# Predictions of a model fitted to DFT for possibly hypothetical materials

According to ML-HSE06 hybrid DFT, Si6PdRu2 [P222] (remark: without LO-TO splitting) has a highest-frequency Γ mode without LO–TO splitting of 473 1/cm.
At the ML-HSE06 hybrid DFT level, Sb on Se's site in AgYSe2 [P-3m1] (remark: further charges may be stable) shows a (−1/0) defect level above the top of the valence band of 0.52 eV.
According to ML-HSE06 hybrid DFT, Ir2Ga2Ge [P-3m1] has a predicted band gap Eg of 0.00 eV.
At the ML-HSE06 hybrid DFT level, the (011) Ba3Na9Sr10SiBi9P4 surface [P-1] (from the bulk band edges) shows an E_vac − E_VBM of 3.10 eV.
According to ML-r2SCAN+rVV10, C13H13N3O2Te [P-1] has a me* of 4.8 m_0.
According to ML-r2SCAN meta-GGA, a (211)-oriented surface of ruthenium monosilicide (RuSi) [Pm-3m] has a WF of 4.79 eV.
According to ML-r2SCAN+rVV10, a film of Li(110) on In2O3(110) (bixbyite type) (remark: this method failed a lab check) has an interfacial cleavage energy of 2.54 J/m2.
At the ML-r2SCAN meta-GGA level, LaZn4 deposited on GaAs(001) shows an interface energy E_int of -0.28 J/m2.
According to ML-DFT (PBEsol), Nb3Mo13 [Pm-3m] has a shear modulus G of 117 GPa.
At the ML-r2SCAN+U level, SrNiTi3O8 [R-3m] (at 300 K) shows a lattice contribution to thermal conductivity in the isotopically pure limit of 3.4 W m-1 K-1.
At the ML-r2SCAN+rVV10 with HSE06 band edges level, Pt(001) on Bi2O3(−101) (bismite structure) shows an Ec − EF at the interface of 1.93 eV.
According to ML-HSE06 hybrid DFT, the (110) Mg4GeSiO8 surface [F-43m] (from the bulk band edges) has an E_vac − E_VBM of 7.72 eV.
According to ML-r2SCAN+rVV10, Rb2ThIrO6 [R3] has a formation energy from the elements of -2.09 eV atom⁻¹.
At the ML-r2SCAN meta-GGA level, the (041) surface of BaCuScS3 [Cmcm] shows a surface energy σ of 0.58 J/m2.
At the ML-r2SCAN meta-GGA level, a-SiO2/(B,W)Ox/a-HfO2 (B:W = 75:25 in the interlayer) (remark: a learned potential made the glass; this method failed a lab check; the HfO2 is largely crystalline) shows a Vt shift of -0.197 V.
According to ML-r2SCAN meta-GGA, As4O9 [R-3c] has a high-frequency dielectric constant ε∞ (r2SCAN) of 3.37.